Machine-learning estimates for materials that may not exist (not calculations):

[ML-HSE06] a-As₂₄Ge₁₆Sb₁₇Se₆Te₃₇ (remark: a learned potential made the glass): predicted gap without tail states = 1.36 eV
[ML-r²SCAN+D3] a-As₄₃Ge₁₇Se₄₀ (remark: a learned potential made the glass): predicted gap without tail states = 1.49 eV
[ML-HSE06] a-Si₀.₇₁Ta₀.₂₁Al₀.₀₈O₂.₀₆₅ (remark: a learned potential made the glass): predicted gap with tail states = 5.11 eV
[ML-HSE06] a-Si₀.₈₈Ta₀.₀₇Y₀.₀₅OxNy (N/(N+O) = 0.17) (remark: a learned potential made the glass): predicted gap with tail states = 4.16 eV
[ML-r²SCAN+D3] a-Ge₂₁S₂₂Se₅₇ (remark: a learned potential made the glass): predicted gap without tail states = 1.93 eV
[ML-r2SCAN] amorphous Se oxynitride with 28% N (remark: a learned potential made the glass): predicted gap with tail states = 2.27 eV
[ML-HSE06] a-Si₀.₅₂Al₀.₂₉La₀.₁₉OxNy (N/(N+O) = 0.19) (remark: a learned potential made the glass): predicted gap with tail states = 4.56 eV
[ML-HSE06] a-Si₀.₇₉Y₀.₁₃Al₀.₀₈OxNy (N/(N+O) = 0.08) (remark: a learned potential made the glass): predicted gap with tail states = 5.17 eV